Estimates for ideal, clean interfaces

Pm-3m KMgF3(110) on P42/mnm ZnF2(110)
functional: ML-estimated r2SCAN+rVV10
interfacial work of separation: 1.04 J m-2

orthorhombic BaPd(010) with a hexagonal AlB2(10-11) overlayer
functional: ML-estimated r2SCAN+rVV10
interfacial work of separation: 1.37 J m-2

rhombohedral MgPSe3(0001) with a trigonal SrZn2P2(0001) overlayer
functional: ML-estimated r2SCAN+rVV10
interfacial work of separation: 0.29 J m-2

hexagonal Zr2N2S(0001) with an orthorhombic Rb2PtS2(011) overlayer
functional: ML-estimated r2SCAN+rVV10
interfacial work of separation: 0.5 J m-2

cubic ThTe(110) with a hexagonal Ta2GaC(0001) overlayer
functional: ML-estimated r2SCAN+rVV10
interfacial work of separation: 2.87 J m-2

cubic TaN(100) with a hexagonal VP(10-10) overlayer
functional: ML-estimated r2SCAN+rVV10
interfacial work of separation: 2.34 J m-2

trigonal CaMg2N2(0001) with a hexagonal NbB2(10-11) overlayer
functional: ML-estimated r2SCAN+rVV10
remark: this method failed a lab check: work of separation
interfacial work of separation: 1.38 J m-2

Immm Nb3B4(001) on F-43m GaSb(110)
functional: ML-estimated r2SCAN+rVV10
remark: this method failed a lab check: work of separation
interfacial work of separation: 2.79 J m-2

P63mc MoN(11-20) on Cmc21 Ge2ON2(100)
functional: ML-estimated r2SCAN+rVV10
remark: this method failed a lab check: work of separation
interfacial work of separation: 3.44 J m-2

hexagonal Tm(10-11) with a tetragonal Mo3B2(201) overlayer
functional: ML-estimated r2SCAN+rVV10
interfacial work of separation: 3.76 J m-2

rhombohedral RbTmS2(0001) with a monoclinic Zn3Mo2O9(001) overlayer
functional: ML-estimated r2SCAN+rVV10
interfacial work of separation: 0.5 J m-2

orthorhombic HfTe5(021) with a hexagonal Mo2GaC(0001) overlayer
functional: ML-estimated r2SCAN+rVV10
interfacial work of separation: 2.35 J m-2

Fm-3m Ni(100) on Pn-3m SiC2N4(100)
functional: ML-estimated r2SCAN+rVV10
remark: this method failed a lab check: work of separation
interfacial work of separation: 1.75 J m-2

hexagonal TiSe(10-10) with a tetragonal NbGa3(112) overlayer
functional: ML-estimated r2SCAN+rVV10
interfacial work of separation: 1.51 J m-2

Pmmn TaNi3(010) on P-3m1 SrMg2Sb2(0001)
functional: ML-estimated r2SCAN+rVV10
remark: this method failed a lab check: work of separation
interfacial work of separation: 2.6 J m-2

cubic BaS(100) with a cubic SiC2N4(100) overlayer
functional: ML-estimated r2SCAN+rVV10
interfacial work of separation: 0.75 J m-2

orthorhombic CaZrO3(100) with a monoclinic Ca3WO6(010) overlayer
functional: ML-estimated r2SCAN+rVV10
interfacial work of separation: 2.69 J m-2

orthorhombic BaB2Se6(001) with a cubic NbRh3(110) overlayer
functional: ML-estimated r2SCAN+rVV10
remark: this method failed a lab check: work of separation
interfacial work of separation: 2.18 J m-2

Fm-3m HoTe(100) on Pm-3m NdHg(110)
functional: ML-estimated r2SCAN+rVV10
interfacial work of separation: 1.33 J m-2

tetragonal Ta5Ge3(110) with a monoclinic TaTe2(20-1) overlayer
functional: ML-estimated r2SCAN+rVV10
interfacial work of separation: 1.71 J m-2

trigonal PtSe2(0001) with a monoclinic Hf2Te(001) overlayer
functional: ML-estimated r2SCAN+rVV10
interfacial work of separation: 0.77 J m-2

orthorhombic NdBO3(101) with an orthorhombic TiSi(210) overlayer
functional: ML-estimated r2SCAN+rVV10
remark: this method failed a lab check: work of separation
interfacial work of separation: 1.1 J m-2

cubic Na(110) with a tetragonal NbAs(001) overlayer
functional: ML-estimated r2SCAN+rVV10
interfacial work of separation: 1.31 J m-2

orthorhombic Ag3Sn(100) with a hexagonal YCu5(10-10) overlayer
functional: ML-estimated r2SCAN+rVV10
interfacial work of separation: 2.22 J m-2

tetragonal Mo5Ge3(110) with a cubic ZrN(100) overlayer
functional: ML-estimated r2SCAN+rVV10
interfacial work of separation: 2.38 J m-2

P4/mmm SrNb4O6(001) on C2/m Ga2O3(100)
functional: ML-estimated r2SCAN+rVV10
remark: this method failed a lab check: work of separation
interfacial work of separation: 1.55 J m-2

monoclinic InTaO4(010) with an orthorhombic TiSi(210) overlayer
functional: ML-estimated r2SCAN+rVV10
remark: this method failed a lab check: work of separation
interfacial work of separation: 1.79 J m-2

trigonal MgBr2(0001) with a rhombohedral RbSmSe2(0001) overlayer
functional: ML-estimated r2SCAN+rVV10
interfacial work of separation: 0.21 J m-2

P6/mmm TiB2(0001) on F-43m AgI(111)A
functional: ML-estimated r2SCAN+rVV10
remark: this method failed a lab check: work of separation
interfacial work of separation: 2.02 J m-2

orthorhombic MoGe2(001) with a cubic TbHg(110) overlayer
functional: ML-estimated r2SCAN+rVV10
interfacial work of separation: 2.75 J m-2

cubic Mg2Si(110) with a tetragonal AgGaTe2(110) overlayer
functional: ML-estimated r2SCAN+rVV10
interfacial work of separation: 1.37 J m-2

cubic LaB6(111) with a hexagonal MoP(10-11) overlayer
functional: ML-estimated r2SCAN+rVV10
interfacial work of separation: 2.2 J m-2